| formula | space group | method | result |
|---|---|---|---|
| YbMgAl4 | Cmcm, no. 63 | ML-r²SCAN | predicted band gap with SOC 0.00 eV |
| Ca5CdS6 | C2/m, no. 12 | ML-r²SCAN | polaron binding energy E_p (holes) 94 meV |